Estimated by a model fitted to DFT

{"compound": "RuSe2(100) covered by CsF(100)", "method": "ML-predicted r²SCAN+rVV10", "work of separation [J/m2]": 0.28}
{"compound": "NbGe2(10-11) covered by LiTl(100)", "method": "ML-predicted r²SCAN+rVV10", "work of separation [J/m2]": 1.63}